Estimates for ideal, clean interfaces

{"formula": "Ge(110) deposited on La2Zr2O7(110)", "xc": "ML-estimated r2SCAN+rVV10", "work of separation per unit area [J m-2]": 0.9}